{"formula": "CdSiTeO₆", "sg": "C2/c, monoclinic", "case": "(11-1) surface plane, from the bulk band edges", "xc": "ML-HSE06", "ionization potential [eV]": 9.0}
{"formula": "Sr₃ZrO₅", "sg": "I4/mcm, tetragonal", "case": "(112) surface plane, from the bulk band edges", "xc": "ML-HSE06", "ionization potential [eV]": 3.2}
{"formula": "PdTi₂(PuO₄)₃", "sg": "R-3c, rhombohedral", "case": "(0001) surface plane, from the bulk band edges", "xc": "ML-HSE06", "ionization potential [eV]": 7.2}
{"formula": "SrCl2", "sg": "Pnnm", "case": "(010) surface, from the bulk band edges", "xc": "ML-HSE06", "ionization potential [eV]": 8.3}
{"formula": "dicalcium stannate", "sg": "Pbam, orthorhombic", "case": "(010) surface plane, from the bulk band edges", "xc": "ML-HSE06", "ionization potential [eV]": 6.1}
{"formula": "BaSrSn", "sg": "Pnma, orthorhombic", "case": "(100) surface plane, from the bulk band edges", "xc": "ML-r2SCAN", "ionization potential [eV]": 2.0}
{"formula": "PbZn(BO₃)₂", "sg": "P2₁/c, monoclinic", "case": "(010) surface plane, from the bulk band edges", "xc": "ML-HSE06", "ionization potential [eV]": 8.5}
{"formula": "RbHIF₇", "sg": "P-1, triclinic", "case": "(010) surface plane, from the bulk band edges", "xc": "ML-r2SCAN", "ionization potential [eV]": 8.5}
{"formula": "Ca₂HfS₄", "sg": "Pnma, orthorhombic", "case": "(001) surface plane, from the bulk band edges", "xc": "ML-HSE06", "ionization potential [eV]": 6.5}
{"formula": "Zn2Sn2SbAs3", "sg": "C2", "case": "(001) surface, from the bulk band edges", "xc": "ML-r2SCAN", "ionization potential [eV]": 4.5}
{"formula": "RbK₂Gd(PO₄)₂", "sg": "P-3m1, trigonal", "case": "(10-12) surface plane, from the bulk band edges", "xc": "ML-HSE06", "ionization potential [eV]": 7.0}
{"formula": "Ba₂BiIrO₆", "sg": "P-1, triclinic", "case": "(21-1) surface plane, from the bulk band edges", "xc": "ML-r2SCAN", "ionization potential [eV]": 4.0}